Estimated by a model fitted to DFT

Calculations on vacancy-mediated Sn diffusion on the C sublattice in carborundum in P6₃mc (4H, +2 charge state) with ML-predicted HSE06 hybrid DFT yield a migration barrier of 6.8 eV.
Calculations on Co migration by the interstitial mechanism in HfSiO4 in I41/amd (zircon-type, charge +3) with ML-r2SCAN meta-GGA yield a migration barrier of 1.01 eV.
With ML-r2SCAN meta-GGA, we obtain for Caᵢ diffusion in gallium(III) phosphide in F-43m (zinc-blende, +2 charge state) a migration barrier of 1.47 eV.
Calculations on Te migration by the interstitial mechanism in MgO in Fm-3m (rock-salt, charge -2) with ML-estimated r2SCAN meta-GGA yield a migration barrier of 1.93 eV.
With estimated r2SCAN meta-GGA, we obtain for Br migration by the interstitial mechanism in SiO2 in P3221 (α-quartz, charge -1) a migration barrier of 0.25 eV.
With ML-predicted r2SCAN meta-GGA, we obtain for Niᵢ diffusion in elemental silicon in Fd-3m (diamond-cubic, +1 charge state) a migration barrier of 0.19 eV.
With estimated HSE06 hybrid DFT, we obtain for Mn migration by the interstitial mechanism in ZrO2 in P21/c (monoclinic, charge 0) a migration barrier of 2.47 eV.
Calculations on C migration by the interstitial mechanism in Si2N2O in Cmc21 (orthorhombic, charge -2) with ML-predicted r2SCAN meta-GGA yield a migration barrier of 1.97 eV.
Calculations on Ga migration by the vacancy mechanism in BeO in P63mc (wurtzite, on O's site, paired with a vacancy of O, charge +1) with ML-predicted HSE06 hybrid DFT yield a migration barrier of 3.62 eV.
With estimated r2SCAN meta-GGA, we obtain for Hfᵢ diffusion in yttrium oxide fluoride in R-3m (rhombohedral, +2 charge state) a migration barrier of 2.14 eV.
Calculations on S migration by the vacancy mechanism in YF3 in Pnma (orthorhombic, on F's site, paired with a vacancy of F, charge 0) with ML-predicted r2SCAN meta-GGA yield a migration barrier of 1.2 eV.
With ML-estimated HSE06 hybrid DFT, we obtain for Pᵢ diffusion in SiGe in F-43m (ordered zinc-blende, neutral) a migration barrier of 0.71 eV.
With ML-r2SCAN meta-GGA, we obtain for Asᵢ diffusion in stannous oxide in P4/nmm (tetragonal, +1 charge state) a migration barrier of 0.87 eV.
Calculations on Coᵢ diffusion in hafnium dioxide in Pca2₁ (polar orthorhombic, +1 charge state) with estimated r2SCAN meta-GGA yield a migration barrier of 1.99 eV.
Calculations on Bᵢ diffusion in InGaAs₂ in P-4m2 (ordered zinc-blende, +3 charge state) with ML-predicted HSE06 hybrid DFT yield a migration barrier of 1.25 eV.
With ML-estimated r2SCAN meta-GGA, we obtain for vacancy-mediated F diffusion on the Nb sublattice in niobium metal in Im-3m (bcc) a migration barrier of 1.07 eV.
With ML-predicted r2SCAN meta-GGA, we obtain for P migration by the interstitial mechanism in Al2O3 in C2/m (θ-phase, charge +3) a migration barrier of 1.88 eV.
With ML-predicted r2SCAN meta-GGA, we obtain for Feᵢ diffusion in zirconium orthosilicate in I4₁/amd (zircon-type, +2 charge state) a migration barrier of 0.49 eV.
Calculations on H migration by the interstitial mechanism in BAs in F-43m (zinc-blende, charge -1) with ML-predicted r2SCAN meta-GGA yield a migration barrier of 1.12 eV.
Calculations on Coᵢ diffusion in cadmium(II) telluride in F-43m (zinc-blende, +1 charge state) with ML-r2SCAN meta-GGA yield a migration barrier of 0.49 eV.
Calculations on In migration by the interstitial mechanism in LiTaO3 in R3c (rhombohedral, charge +3) with estimated HSE06 hybrid DFT yield a migration barrier of 2.45 eV.
Calculations on Cᵢ diffusion in yttrium aluminum garnet in Ia-3d (garnet, -2 charge state) with ML-predicted r2SCAN meta-GGA yield a migration barrier of 1.3 eV.
Calculations on Pᵢ diffusion in titania in I4₁/amd (anatase, -1 charge state) with ML-estimated HSE06 hybrid DFT yield a migration barrier of 1.47 eV.
With ML-estimated r2SCAN meta-GGA, we obtain for Hᵢ diffusion in stannic oxide in P4₂/mnm (rutile, -1 charge state) a migration barrier of 0.8 eV.